{"formula": "Ba7SiO4(BO3)3Cl", "sg": "P63mc", "xc": "ML-r2SCAN meta-GGA", "hole mass (along c) [m_e]": 5}
{"formula": "K₄MgSb₂", "sg": "R3̄m, #166", "xc": "ML-r2SCAN+rVV10", "hole mass (along c) [m_e]": 5}
{"formula": "K2NaLiS2", "sg": "Ibam", "xc": "ML-r2SCAN meta-GGA", "hole mass (along c) [m_e]": 1.9}
{"formula": "BaY₂ZnSe₅", "sg": "I4/mcm, #140", "xc": "ML-r2SCAN meta-GGA", "hole mass (along c) [m_e]": 0.7}
{"formula": "Rb2TeAs2", "sg": "Ibam", "xc": "ML-r2SCAN+rVV10", "hole mass (along c) [m_e]": 0.5}
{"formula": "AgPaSnSe₅", "sg": "C2/c, #15", "xc": "ML-r2SCAN meta-GGA", "hole mass (along c) [m_e]": 1.0}
{"formula": "AgPuO4", "sg": "Cmmm", "xc": "ML-r2SCAN meta-GGA", "hole mass (along c) [m_e]": 1.5}
{"formula": "Ag₂CuI₄", "sg": "P2₁, #4", "xc": "ML-r2SCAN+rVV10", "hole mass (along c) [m_e]": 1.9}
{"formula": "Ba2Al2Se5", "sg": "P63mc", "xc": "ML-r2SCAN meta-GGA", "hole mass (along c) [m_e]": 1.5}
{"formula": "YFeSc₂O₆", "sg": "R3, #146", "xc": "ML-r2SCAN+U", "hole mass (along c) [m_e]": 10}
{"formula": "Cs₂TaSBr₅", "sg": "I4mm, #107", "xc": "ML-r2SCAN+rVV10", "hole mass (along c) [m_e]": 1.5}
{"formula": "K₂ZrAs₂S₆", "sg": "P3̄, #147", "xc": "ML-r2SCAN+rVV10", "hole mass (along c) [m_e]": 9}